Predictions of a model fitted to DFT for materials that may not exist (not calculations)

CrUS3 in Pnma, No. 62 by ML-HSE06 hybrid DFT => predicted band gap 0.91 eV
PdAl2Se2 in P-3m1, No. 164 by ML-HSE06+D3 => predicted band gap 0.09 eV
W2OS3 in Pm by ML-GW (G0W0@r2SCAN) => predicted band gap 1.65 eV
TlCaCl3 in Pnma, No. 62 by ML-HSE06 hybrid DFT => predicted band gap 5.20 eV